# Values estimated by a neural network for real and hypothetical materials (not calculations)

Compound & Theory & Remark & Wetting angle θ [deg] \\
\hline
Ti (0001) in contact with N-terminated ε-Fe2N-type Ta2N (−12−11) & ML-r2SCAN+rVV10 & this method failed a lab check & 17 \\
Sn(100) on ZrC(110) (rock salt structure) & ML-r2SCAN+rVV10 & this method failed a lab check & 0 \\
Au (001) in contact with rock salt-type LiF (110) & ML-r2SCAN+rVV10 & this method failed a lab check & 129 \\
Co(0001) on Ni2B(101) (CuAl2 structure) & ML-r2SCAN+rVV10 & this method failed a lab check & 42 \\
K (110) in contact with rock salt-type KCl (110) & ML-r2SCAN+rVV10 & this method failed a lab check & 51 \\
TiN(001) on SnO2-ended BaSnO3(001) (cubic perovskite structure) & ML-r2SCAN+rVV10 & this method failed a lab check & 81 \\
Au (111) in contact with Zr-terminated orthorhombic perovskite-type CaZrO3 (010) & ML-r2SCAN+rVV10 & this method failed a lab check & 101 \\
Al (001) in contact with orthorhombic perovskite-type CaTiO3 (100) & ML-r2SCAN+rVV10 & this method failed a lab check & 88 \\